compound; space group; case; method; remark; result
GaN covered by a-Si0.6In0.4O1.8; -; -; ML-r2SCAN with hybrid band edges; "a learned potential made the glass; this method failed a lab check"; conduction band offset (CBO, Si0.6In0.4O1.8 relative to GaN) 0.71 eV
Ag2 Au3 Mg2; C2/m; -; ML-DFT-r2SCAN; -; K_0 100 GPa
bismuth; R-3m; single strontium impurity atom; ML-r2SCAN+rVV10; -; solution energy E_sol (elemental solute reference) -1.23 eV
ZrAu4In; Cmmm; -; ML-DFT-r2SCAN; -; K_0 140 GPa
Cd1 Cu2 Ge1 Se3 Te1; Cm; P replacing Te (P_Te); ML-DD-RSH-CAM; further charges may be stable; (0/-) charge transition level above the VBM 0.20 eV
amorphous Pb6Si13P81; -; -; ML-DFT-r2SCAN; a learned potential made the glass; density 3.38 g/cm3
VCrC2; P4/mmm; (210) surface; ML-DFT-PBEsol; -; specific surface energy 1.73 J/m2
O1 Pb1 Ti2; Cmcm; -; ML-r2SCAN, quasi-harmonic to first order; -; r2SCAN-calculated average linear thermal expansivity at T = 300 K 12.3 ppm/°C
TiNiP; Pnma; neutral Ti vacancy, Ti-rich; ML-DFT-r2SCAN; -; ΔE_f 2.22 eV
LaDyIn2O6; Pmn21; -; ML-DFT-HSE06; -; ε_inf 4.15
interface of Zn0.8125Cd0.1875Se0.3125Te0.6875 with AlP, strained to InP (110); -; -; ML-HSE06 + spin-orbit coupling; this method failed a lab check; valence band offset (Zn0.8125Cd0.1875Se0.3125Te0.6875 relative to AlP) 0.51 eV
B12 Ca1 O27 Si4; P-3; -; ML-DFT-HSE06; -; ε_inf 2.57
Ag1 Ni1 Y2; Fm-3m; (211) slab; ML-DFT-PBEsol; -; vacuum work function 3.18 eV
Ba3 Ca1 Ge2 O8; C2/c; (010) slab; ML-DFT-r2SCAN; -; specific surface energy 0.82 J/m2
Al1 Ca6 Cr3 O24 Si6; C2/c; -; ML-r2SCAN+U; -; m_h* 13.3 m_0
Sc2 Se5 Sn1; Cm; -; ML-DFT-r2SCAN; -; static dielectric constant ε_0 20.2
Ca1 Ce1 Li2 S4; P2/m; (001) slab, from the bulk band edges; ML-DFT-HSE06; -; ionisation energy 5.51 eV
Lu5Si3/AlGaN2(000-1) Schottky junction; -; -; ML-DFT-r2SCAN; -; interfacial energy -0.16 J/m2
Ga1 In10 Mg5 Ni3; Cmcm; (010) slab; ML-DFT-r2SCAN; -; vacuum work function 3.98 eV
Ce1 N1 Sn1; P63/mmc; -; ML-DFT-r2SCAN; -; ρ(300 K) 59 uOhm cm
F6 Se1 Zn1; P-31c; absolute temperature 300 K; ML-r2SCAN+rVV10; -; isotopically pure κ_ph 2.22 W/mK
IrMg electrode on a-SiO2; -; -; ML-DFT-r2SCAN; a learned potential made the glass; ideal work of separation with unrelaxed surfaces 1.46 J/m2
amorphous 90.7SiO2·9.3Na2O; -; -; ML-r2SCAN+rVV10; a learned potential made the glass; density 2.28 g/cm3
Ru(0001) in contact with lithiophosphate-structured Li3PO4(110); -; -; ML-r2SCAN+rVV10 with HSE06 band edges; -; n-type Schottky barrier 4.56 eV
N2 O1 Sc3; Immm; (150) slab; ML-DFT-r2SCAN; -; vacuum work function 1.79 eV
Ag2 Mo9 N13 Ta1; P-3m1; -; ML-DFT-r2SCAN; -; K_0 269 GPa
La3 S4 Y1; C2/m; (310) slab; ML-r2SCAN+rVV10; -; vacuum work function 2.17 eV
Eu2 Ge1 S4; P21; -; ML-DFT-r2SCAN; -; E_form -1.63 eV per atom
PtIn2(110) contact on CuInSe2(101); -; -; ML-r2SCAN+rVV10 with HSE06 band edges; this method failed a lab check; n-type Schottky barrier 0.05 eV
Ti3SiC2/Si(001) Schottky junction, with Sb segregation; -; -; ML-r2SCAN with HSE06 band edges; this method failed a lab check; n-type Schottky barrier 0.31 eV
Ga3 Ni4 Zn1; Im-3m; (110) slab; ML-DFT-r2SCAN; -; specific surface energy 1.33 J/m2
Hf1 S4 Tb1; P-1; temperature: 300; ML-DFT-r2SCAN; -; isotopically pure average lattice thermal conductivity at 300 K (r2SCAN, BTE) 3.7 W/mK